# Properties predicted by machine learning for materials that may not exist (not simulated directly)

## CaMgBe4Br6Cl6 [P21]
ML-r2SCAN+rVV10 shifted to the HSE06 gap results
c-axis refractive index at 589 nm: 1.72

## chromium tin tungsten oxide CrSnWO₆ [Pbam, no. 55]
ML-r2SCAN+U shifted to the HSE06 gap results
c-axis refractive index at 589 nm: 2.53

## CaGeMoO6 [P-31c]
ML-r2SCAN shifted to the HSE06 gap results
c-axis refractive index at 589 nm: 2.08

## potassium zinc gold sulfide KZnAuS₂ [Pcca, no. 54]
ML-r2SCAN+rVV10 shifted to the HSE06 gap results
c-axis refractive index at 589 nm: 2.41